Surrogate-model predictions

| Compound | Functional | Remark | Work of separation [J/m2] |
|---|---|---|---|
| Fm-3m TiN(100) on a Fm-3m AgBr(100) substrate | estimated r2SCAN+rVV10 | this method failed a lab check: work of separation | 0.83 |
| interface between Pd(001) and CaTiO3(100) | estimated r2SCAN+rVV10 | this method failed a lab check: a work of adhesion's change between two substrates | 1.09 |
| P-3m1 TiTe2(0001) on a Fm-3m HfC(100) substrate | estimated r2SCAN+rVV10 | - | 0.78 |
| Pm-3m ZrRh3(100) on a Pnma YCuS2(100) substrate | estimated r2SCAN+rVV10 | this method failed a lab check: work of separation | 2.33 |
| Fd-3m NdPt2(110) on a Pm-3n Nb3Te(110) substrate | estimated r2SCAN+rVV10 | - | 4.33 |
| I4/mmm WSi2(001) on P63/mmc Zr(10-10) | estimated r2SCAN+rVV10 | - | 4.48 |
| P63/mmc Mg(0001) on R-3m KPrO2(0001) | estimated r2SCAN+rVV10 | this method failed a lab check: work of separation | 0.26 |
| P6_3/mmc Ti(0001) on a Pmmn Cu3Sn(100) substrate | estimated r2SCAN+rVV10 | - | 3.59 |
| Fm-3m LaS(100) on a P4_132 Mo3Al2C(100) substrate | estimated r2SCAN+rVV10 | - | 2.11 |
| P4/mmm MnPd(101) on a Pm-3m Ti3InN(100) substrate | estimated r2SCAN+rVV10 | - | 3.11 |
| Im-3m Na(100) on P4/mmm CoPt(001) | estimated r2SCAN+rVV10 | - | 1.98 |
| Fm-3m ThGe(100) on P4mm BaTiO3(100) | estimated r2SCAN+rVV10 | this method failed a lab check: work of separation | 1.29 |
| Fd-3m ZrW2(110) on a C2/c Ta6S(10-1) substrate | estimated r2SCAN+rVV10 | - | 5.54 |
| I4/mmm NbPd3(112) on an I4/mcm Mo5Si3(101) substrate | estimated r2SCAN+rVV10 | - | 4.19 |
| interface between Ir(001) and HfSi2(101) | estimated r2SCAN+rVV10 | this method has passed no lab check, and failed one on pairs that react | 5.13 |
| Pbcn Mo2C(111) on a Fm-3m TiC(100) substrate | estimated r2SCAN+rVV10 | - | 3.68 |
| Fddd TiSi2(010) on a R-3m PtCoO2(11-20) substrate | estimated r2SCAN+rVV10 | - | 3.15 |
| P-3m1 MgO2H2(0001) on a C2/m Ga4GeO8(20-1) substrate | estimated r2SCAN+rVV10 | - | 0.55 |
| Pm-3m LiTl(110) on a Pm-3m PdCu3(110) substrate | estimated r2SCAN+rVV10 | - | 2.31 |
| P-42_1c Pd4Se(110) on a Fm-3m Mg2Si(110) substrate | estimated r2SCAN+rVV10 | this method failed a lab check: work of separation | 3.41 |
| P6_3/mmc Hf(10-10) on an Immm LiC(101) substrate | estimated r2SCAN+rVV10 | this method failed a lab check: work of separation | 1.75 |
| P6_3/mmc Hf(0001) on a Fd-3m Ti2C(111) substrate | estimated r2SCAN+rVV10 | - | 5.25 |
| Pbcn FeAl3Si2(001) on a P4/nmm LaOCl(001) substrate | estimated r2SCAN+rVV10 | this method failed a lab check: work of separation | 0.35 |
| Fm-3m InTe(111) on Pm-3m Ni3Ge(111) | estimated r2SCAN+rVV10 | - | 1.92 |